A fitted model's guesses for possibly hypothetical materials.

Q: What does ML-r2SCAN meta-GGA give for SrPt2Sn2 in #11?
A: The ε2^inter(1.25 eV) is 30.7.